Predictions of a model fitted to DFT for real and hypothetical materials (not simulated directly)

Calculations on SeAs<sub>2</sub>O<sub>5</sub> in No. 1 with ML-r2SCAN+rVV10 yield an electron effective mass m* of 1.28 m_e.
With ML-r2SCAN, we obtain for KCuPO<sub>4</sub>·H<sub>2</sub>O in No. 14 a compression modulus of 41.4 GPa.
Calculations on 83.8SiO<sub>2</sub>·11.5ZrO<sub>2</sub>·4.7B<sub>2</sub>O<sub>3</sub> glass with ML-r2SCAN (remark: a learned potential made the glass) yield a DC dielectric constant of 4.56.
Calculations on Cu<sub>5</sub>V<sub>2</sub>Ta<sub>4</sub>Mg<sub>10</sub>O<sub>36</sub> in No. 5 with ML-r2SCAN+U (remark: without LO-TO splitting) yield a highest optical phonon frequency at Γ of 888 cm⁻¹.
Calculations on an O self-interstitial in As<sub>2</sub>O<sub>3</sub> in No. 56 (at the defect's most favorable μ limit) with ML-r2SCAN with HSE06 band edges (remark: further charges may be stable) yield a formation energy with the Fermi level at midgap of 0.93 eV.
With ML-r2SCAN, we obtain for non-crystalline Co<sub>49</sub>Ti<sub>12</sub>B<sub>39</sub> (remark: a learned potential made the glass) an energy of formation from the elements of -0.19 eV atom⁻¹.
Calculations on hexagonal Re (10-11) on top of orthorhombic Sc<sub>2</sub>Te<sub>3</sub> (001) with ML-r2SCAN+rVV10 (remark: this method failed a lab check) yield a separation work of 2.03 J m-2.
Calculations on Hg0.375Zn0.625S0.3125Se0.6875/Hg0.375Mg0.625Se on AlSb(110) with ML-HSE06+SOC (remark: this method failed a lab check) yield a barrier height for electrons going from Hg<sub>0.375</sub>Zn<sub>0.625</sub>S<sub>0.3125</sub>Se<sub>0.6875</sub> to Hg<sub>0.375</sub>Mg<sub>0.625</sub>Se of 0.50 eV.
With ML-r2SCAN+rVV10, we obtain for bilayer ZrNI (remark: this method failed a lab check) an interfacial work of separation of 0.261 J m-2.
With ML-r2SCAN+U, we obtain for Cr<sub>2</sub>CaBa<sub>2</sub>N<sub>6</sub> in No. 14 a m<sub>h</sub> of 3.14 m_e.
With ML-r2SCAN+rVV10 with HSE06 band edges, we obtain for the Ag (111)–zircon-type ScPO<sub>4</sub> (100) interface a Schottky barrier to the conduction band of 1.95 eV.
With ML-r2SCAN, we obtain for ScYCaO<sub>4</sub> in No. 64 an ε<sub>s</sub> of 24.5.
With ML-r2SCAN, we obtain for Pt<sub>16</sub>RhNi<sub>15</sub> in No. 25 a compression modulus of 231 GPa.
Calculations on Cr<sub>3</sub>P<sub>2</sub>O<sub>8</sub> in No. 14 with ML-r2SCAN+U yield an electron effective mass m* of 14.4 m_e.
Calculations on VHfAlO<sub>6</sub> in No. 19 with ML-r2SCAN yield a compression modulus of 200 GPa.
With ML-r2SCAN, we obtain for a neutral N vacancy in Bi<sub>2</sub>Ti<sub>2</sub>N in No. 164 (at the N-rich extreme) a defect formation energy of 4.01 eV.
With ML-r2SCAN, we obtain for Os<sub>2</sub>Sn<sub>7</sub>NiTc<sub>3</sub> in No. 8 an unscreened plasma frequency of 2.24 eV.
With ML-r2SCAN+rVV10, we obtain for orthorhombic Ca<sub>2</sub>Sn (100) on top of monoclinic Cu<sub>2</sub>SiS<sub>3</sub> (010), coincidence cell 2 (remark: this method failed a lab check) a separation work of 1.37 J m-2.
Calculations on Nb<sub>14</sub>Sn<sub>12</sub>Ge<sub>42</sub>S<sub>32</sub> glass with ML-r2SCAN+rVV10 (remark: a learned potential made the glass) yield a modulus of elasticity in tension of 54 GPa.
With ML-r2SCAN, we obtain for ZnLa<sub>2</sub>SrO<sub>5</sub> in No. 127 (remark: without LO-TO splitting) a highest optical phonon frequency at Γ of 637 cm⁻¹.
With ML-r2SCAN+rVV10, we obtain for tetragonal InGaSb<sub>2</sub> (100) [zincblende (110)] on top of cubic Si (100), coincidence cell 3 (remark: this method failed a lab check) a separation work of 1.49 J m-2.
Calculations on V<sub>2</sub>ZrNa<sub>3</sub>Se<sub>6</sub> in No. 12 with ML-HSE06 yield an electronic part of the relative permittivity (ε<sub>el</sub>) of 7.89.
Calculations on the YCu<sub>5</sub>/H-terminated diamond (111) interface with ML-r2SCAN with HSE06 band edges (remark: this method failed a lab check) yield a Schottky barrier to the conduction band of 3.82 eV.
Calculations on an Al-for-Si substitution in Zn<sub>3</sub>BaSiN<sub>4</sub> in No. 88 with ML-HSE06 (remark: further charges may be stable) yield a (0/−) acceptor level above the valence band of 0.24 eV.